Estimated by a model fitted to DFT

Calculations on OsB₂(210) (ruthenium diboride structure) with a Zr(0001) overlayer with surrogate r2SCAN+rVV10 (remark: this method has passed no lab check, and failed one on pairs that react) yield an interfacial work of separation of 4.73 J m⁻².
With surrogate r2SCAN+rVV10, we obtain for Rh(111) on Ti-ended Ti2GaC(0001) (211 MAX structure) (remark: this method has passed no lab check, and failed one on pairs that react) an interfacial work of separation of 6.03 J m⁻².
With surrogate r2SCAN+rVV10, we obtain for LaPO₄(001) (monazite structure) with a Bi(0001) overlayer (remark: this method failed a lab check: a work of adhesion's change between two substrates) an interfacial work of separation of 0.33 J m⁻².
With surrogate r2SCAN+rVV10, we obtain for Fm-3m Au(100) on Cmce Ba5Sb4(100) (remark: this method failed a lab check: work of separation) an interfacial work of separation of 1.88 J m⁻².
Calculations on Im-3m Fe(110) on Pnma Ca3SiO(001) with surrogate r2SCAN+rVV10 (remark: this method failed a lab check: work of separation) yield an interfacial work of separation of 1.36 J m⁻².
With surrogate r2SCAN+rVV10, we obtain for LaRh(010)/cubic ZnS(100) (remark: this method failed a lab check: work of separation) an interfacial work of separation of 1.45 J m⁻².
Calculations on ThTe(110)/Y₃TaO₇(100) with surrogate r2SCAN+rVV10 (remark: this method failed a lab check: work of separation) yield an interfacial work of separation of 1.52 J m⁻².
Calculations on Fe₃C(010)/SrMg₂As₂(10-11) with surrogate r2SCAN+rVV10 (remark: this method failed a lab check: work of separation) yield an interfacial work of separation of 1.3 J m⁻².
Calculations on TiSi₂(010) [Cmcm]/Nb₃Al₂C(100) with surrogate r2SCAN+rVV10 yield an interfacial work of separation of 3.74 J m⁻².
Calculations on P41212 Ti5Si4(100) on P63/mmc Tl(10-11) with surrogate r2SCAN+rVV10 yield an interfacial work of separation of 1.8 J m⁻².
With surrogate r2SCAN+rVV10, we obtain for Sr₃P₂O₈(01-12)/Cr₂O₃(01-12) an interfacial work of separation of 0.89 J m⁻².
With surrogate r2SCAN+rVV10, we obtain for R-3m RbTbSe2(10-11) on P63mc ZnO(10-10) an interfacial work of separation of 0.59 J m⁻².
Calculations on Y-terminated YB₂(11−21) (aluminium diboride structure) with a Bi(0001) overlayer with surrogate r2SCAN+rVV10 (remark: this method has passed no lab check, and failed one on pairs that react) yield an interfacial work of separation of 1.29 J m⁻².
With surrogate r2SCAN+rVV10, we obtain for PtTe₂(0001)/B(01-12) (remark: this method failed a lab check: work of separation) an interfacial work of separation of 1.98 J m⁻².
With surrogate r2SCAN+rVV10, we obtain for IrO₂(101)/AcH₂(110) an interfacial work of separation of 2.52 J m⁻².
With surrogate r2SCAN+rVV10, we obtain for P4/mmm NbIr(101) on P-3m1 Hf2N2S(0001) (remark: this method failed a lab check: work of separation) an interfacial work of separation of 2.5 J m⁻².
With surrogate r2SCAN+rVV10, we obtain for P6/mmm YSi2(11-20) on Pm-3m HoRh(111) an interfacial work of separation of 3.21 J m⁻².
With surrogate r2SCAN+rVV10, we obtain for Ga₄GeO₈(20-1)/CaI₂(0001) an interfacial work of separation of 0.19 J m⁻².
With surrogate r2SCAN+rVV10, we obtain for ZrH₂(112)/Nb(100) an interfacial work of separation of 3.42 J m⁻².
With surrogate r2SCAN+rVV10, we obtain for Fm-3m Au(110) on P21/m TaSe3(001) an interfacial work of separation of 1.08 J m⁻².
Calculations on I4/mmm TiGa3(112) on P4/nmm LaSF(101) with surrogate r2SCAN+rVV10 (remark: this method failed a lab check: work of separation) yield an interfacial work of separation of 0.95 J m⁻².
With surrogate r2SCAN+rVV10, we obtain for I4/m Hf5Te4(100) on F-43m InP(110) (remark: this method failed a lab check: work of separation) an interfacial work of separation of 0.53 J m⁻².
Calculations on Y₃Ge₅(011)/Cu₂ZnSnSe₄(100) with surrogate r2SCAN+rVV10 (remark: this method failed a lab check: work of separation) yield an interfacial work of separation of 1.46 J m⁻².
Calculations on Co₂MnGa(100)/HgCdTe₂(001) [zincblende (100)] with surrogate r2SCAN+rVV10 (remark: this method failed a lab check: work of separation) yield an interfacial work of separation of 1.76 J m⁻².
With surrogate r2SCAN+rVV10, we obtain for Co₂MnGa(100)/Dy(10-10) an interfacial work of separation of 3.51 J m⁻².
With surrogate r2SCAN+rVV10, we obtain for Fd-3m TiW(100) [bcc (100)] on Pm-3m LaPb3(100) an interfacial work of separation of 2.32 J m⁻².
With surrogate r2SCAN+rVV10, we obtain for YGa₂(11-20)/TiSi₂(010) [Cmcm] an interfacial work of separation of 2.81 J m⁻².
Calculations on PdSi(011)/InF₃(01-12) with surrogate r2SCAN+rVV10 (remark: this method failed a lab check: work of separation) yield an interfacial work of separation of 0.93 J m⁻².
Calculations on CoPt(001)/FeAs₂(101) with surrogate r2SCAN+rVV10 (remark: this method failed a lab check: work of separation) yield an interfacial work of separation of 3.37 J m⁻².
With surrogate r2SCAN+rVV10, we obtain for P63/mmc InGaO3(11-20) on I-4 ZnGa2Te4(100) an interfacial work of separation of 0.52 J m⁻².
Calculations on Fm-3m Cu(110) on Pm-3m PdCu3(110) with surrogate r2SCAN+rVV10 yield an interfacial work of separation of 4.29 J m⁻².
Calculations on HfO₂(111) (baddeleyite structure) with a Ca(111) overlayer with surrogate r2SCAN+rVV10 (remark: this method failed a lab check: a work of adhesion's change between two substrates) yield an interfacial work of separation of 1.28 J m⁻².